Machine-learning estimates for possibly hypothetical materials (not calculations).

[ML-HSE06 with spin–orbit coupling] Al0.3125Ga0.6875As/In0.125Al0.875P on ZnS(110) (remark: this method failed a lab check): conduction band offset ΔEc (positive if lower in Al₀.₃₁₂₅Ga₀.₆₈₇₅As) = -0.38 eV
[ML-r2SCAN with HSE06's shift] amorphous Si71Nb16B13 oxide (remark: a learned potential made the glass; this method failed a lab check): estimated optical gap E_opt from Tauc extrapolation = 5.07 eV
[ML-r2SCAN with HSE06's shift] melt-quenched amorphous Ga₃₃Ge₆Se₁₈Te₄₃ (remark: a learned potential made the glass; this method failed a lab check): estimated optical gap E_opt from Tauc extrapolation = 0.98 eV
[ML-r2SCAN+rVV10] Mg₃Hg₃Bi₂Se₂ [Cmcm, #63]: Drude plasma frequency = 2.76 eV
[ML-r2SCAN with HSE06 band edges] ordered Mg₀.₅Zn₀.₅O [R-3m, #166], N_O center (remark: further charges may be stable): (+1/0) charge transition level above the VBM = 1.12 eV
[ML-HSE06] Rb2SrThS4 [P2/m], Sr vacancy (remark: further charges may be stable): (0/-1) charge transition level above the VBM = 0.88 eV
[ML-r²SCAN] Mg₂Mn₂Nb₂Si₅Ge₅ [P-3m1, #164]: formation enthalpy = -0.19 eV/atom
[ML-r2SCAN+rVV10 with HSE06 band edges] cubic GaSb (100) with a β-TeO₃ (01-12) overlayer, lattice match 2: valence band offset ΔEv (positive if lower in GaSb) = -3.00 eV